Machine-learning estimates, not calculations

Fm-3m Pd(110) on Pnma NiGe(101); ML-estimated r2SCAN+rVV10; work of separation W_sep 3.91 J/m^2
I4/mmm Pa(101) on P63/mmc InSe(0001); ML-estimated r2SCAN+rVV10 (remark: this method failed a lab check: work of separation); work of separation W_sep 2.16 J/m^2